Estimates for ideal, clean interfaces

Compound; Method; Remark; Ideal work of separation (W_sep) [J/m²]
Fm-3m Rh(111) on P4/mmm TiAl(001); ML-estimated r²SCAN+rVV10; -; 6.3
Cmcm BaPd(010) on Fddd TiSi2(111); ML-estimated r²SCAN+rVV10; -; 1.5
tantalum(110) on a RbSmS2(0001) substrate; ML-estimated r²SCAN+rVV10; this method failed a lab check: work of separation; 0.3
copper(111) on a zinc pyrovanadate (110) substrate; ML-estimated r²SCAN+rVV10; this method failed a lab check: work of separation; 0.9